Compound, Symmetry, Case, Functional, Remark, Result
cuprite red copper oxide, -, Nb incorporated on the Cu sublattice, ML-DFT-HSE06, further charges may be stable, transition level above valence band (+1/0) 1.13 eV
Mn2SrO4, I4_1/a, "Sr vacancy hopping, ion charge: 2, path: the easiest", ML-r²SCAN on a learned potential's paths, -, migration barrier 1.43 eV
amorphous Al48Hf28Ni24 oxide, -, -, ML-r²SCAN+rVV10, a learned potential made the glass, Young's modulus 144 GPa
Al7Cu16PbO32, C2/m, -, ML-r²SCANh, -, estimated band gap 0.61 eV
amorphous Ge42Ga14Se33Te11, -, -, ML-DFT-HSE06, a learned potential made the glass, estimated gap without tail states 1.67 eV
Fe7Bi, I4/mmm, -, ML-DFT-PBEsol, -, phonon-limited resistivity at 300 K 30.5 μΩ cm
Rh2Ag5In5, P6_3/mmc, -, ML-DFT-r2SCAN, without LO-TO splitting, highest zone-center phonon 207 cm⁻¹
amorphous 66.7Al2O3–33.3SnO2 (mol%), -, -, ML-r²SCAN+rVV10, a learned potential made the glass, density 4.12 g/cm³
amorphous Al13Ga12Ge28Te47, -, -, an ML model of a learned potential, -, density 4.99 g/cm³
cubic LiZnN(110)/cubic BAs(110) heterojunction, -, -, ML-r²SCAN+rVV10 with HSE06 band edges, -, valence offset (film less substrate) -0.94 eV
Mg2ZnAlO7P, P2_1, (101) facet, ML-DFT-r2SCAN, -, ionization energy 6.60 eV
ZnTl2B2O5, R3m, -, ML-DFT-r2SCAN, -, estimated band gap 3.27 eV
InBa2, I4/mmm, -, ML-DFT-r2SCAN, -, plasma frequency 3.08 eV
Fe2GaB, P-6m2, -, ML-DFT-PBEsol, -, shear modulus 94 GPa
Sc3CuO5, Pm, -, ML-DFT-HSE06, -, estimated band gap 3.49 eV
wurtzite-stannite MgCu2SiS4, -, interstitial H atom, "an ML model of the study of a defect (r²SCAN, against HSE06's band edges)", further charges may be stable, "defect's formation energy in mid-gap, under the growth that favours it 1.91 eV"